# Neural-network predictions for materials that may not exist (not simulated directly)

NiAl(110)/1L-PbI2 / ML-r2SCAN+rVV10 / work of separation without relaxation 0.23 J/m2
(121) Ca3LuS9ScY2 surface in Pnma, #62 / ML-r2SCAN / IP 5.68 eV
C in P63/mmc, #194, isolated Mo impurity / ML-r2SCAN+rVV10 / heat of solution ΔH_sol from the pure element 4.74 eV
Mg4N12P6Se in I-43m, #217, Mg_i / ML-HSE06 (remark: further charges may be stable) / charge-state transition level (0/+1) referenced to the VBM 4.94 eV
As in I4/mmm, dilute N solute / ML-r2SCAN / heat of solution ΔH_sol from the pure element 1.52 eV
(11-20) BLiPtSn2 surface in P-62m, #189 / ML-r2SCAN / E_surf 0.70 J/m2
C4H12AlNaO in P21/c / ML-HSE06 / predicted VBM–CBM gap 6.28 eV
Cmcm BaZnOS(110) on a Pm-3m Na3OCl(110) substrate / ML-r2SCAN+rVV10 (remark: this method failed a lab check) / separation work 1.33 J/m2